Estimated by a model fitted to DFT

At the ML-HSE06 hybrid DFT level, the N-Ca pair (N$_{\mathrm{i}}$–Ca$_{\mathrm{Al}}$) in alpha-Al$_{2}$O$_{3}$ (No. 167) shows a binding energy (positive if they attract) (Ca_Al(-1) + N_i(-1) → Ca_Al–N_i(-2)) of -0.28 eV.
At the ML-predicted HSE06 hybrid DFT level, Cl on O's site next to Sn on La's site in rhombohedral LaAlO3 (R-3c) shows a binding energy (positive if they attract) (Cl_O(+1) + Sn_La(+1) → Cl_O–Sn_La(+2)) of 0.38 eV.
At the ML-estimated HSE06 hybrid DFT level, the Zr-N pair (Zr$_{\mathrm{Sn}}$–N$_{\mathrm{O}}$) in alpha-SnO shows a binding energy (positive if they attract) (Fermi level at the valence band's top) of 0.21 eV.
At the estimated HSE06 hybrid DFT level, the P-Cl pair (P$_{\mathrm{O}}$–Cl$_{\mathrm{O}}$) in beta-Ga$_{2}$O$_{3}$ shows a binding energy (positive if they attract) (Cl_O(+1) + P_O(+3) → Cl_O–P_O(+4)) of -0.68 eV.
According to ML-HSE06 hybrid DFT, the C-Ti pair (C$_{\mathrm{i}}$–Ti$_{\mathrm{Hf}}$) in zircon-type HfSiO$_{4}$ has a binding energy (positive if they attract) (Ti_Hf(-1) + C_i(-1) → Ti_Hf–C_i(-2)) of 0.69 eV.
According to ML-predicted HSE06 hybrid DFT, the Be-Be pair (Be$_{\mathrm{Zn}}$–Be$_{\mathrm{Ga}}$) in InGaZnO$_{4}$ (No. 10) (ordered alloy structure) has a binding energy (positive if they attract) (Fermi level at the valence band's top) of 0.02 eV.
According to surrogate HSE06 hybrid DFT, the O-C pair (O$_{\mathrm{i}}$–C$_{\mathrm{O}}$) in alpha-quartz SiO$_{2}$ (No. 154) has a binding energy (positive if they attract) (C_O(+2) + O_i(0) → C_O–O_i(+2)) of 5.16 eV.
According to ML-predicted HSE06 hybrid DFT, the Ti-Cu pair (Ti$_{\mathrm{Sn}}$–Cu$_{\mathrm{Sn}}$) in cassiterite (SnO$_{2}$) has a binding energy (positive if they attract) (Cu_Sn(-2) + Ti_Sn(0) → Cu_Sn–Ti_Sn(-2)) of 0.53 eV.